Q: What does ML-r2SCAN+U+rVV10 give for NaLiMgO2 (Immm)?
A: The net magnetization is 0.00 μB/atom.

Task: estimate the ML-r2SCAN+rVV10 result for N8Si5Sr2 (Pmn21, no. 31).
Answer: net magnetization 0.00 μB/atom

Task: estimate the ML-r2SCAN+rVV10 result for AlSbSn (P21, no. 4).
Answer: net magnetization 0.00 μB/atom

Q: What does ML-r2SCAN give for C2NNa2O2Zr2 (P1, no. 1)?
A: The net magnetization is 0.00 μB/atom.

Q: What does ML-r2SCAN give for Be2CuO8Pt2Zn (P21, no. 4)?
A: The net magnetization is 0.00 μB/atom.

Task: estimate the ML-r2SCAN result for Ca4Cd6Sn5Te (F-43m, no. 216).
Answer: net magnetization 0.00 μB/atom

Task: estimate the ML-r2SCAN result for InO (indium monoxide) (R-3m, no. 166).
Answer: net magnetization 0.00 μB/atom

Q: What does ML-r2SCAN+U give for Cl5Np2O2 (C2/m, no. 12)?
A: The net magnetization is 0.49 μB/atom.